Predictions of a model fitted to DFT for possibly hypothetical materials (not first-principles results).

Ba(O2)3 (space group Pbca), (100) surface; ML-r²SCAN; E_surf 0.21 J m-2
Sc5Zr2N8 (space group Immm), (112) surface; ML-r²SCAN; E_surf 1.34 J m-2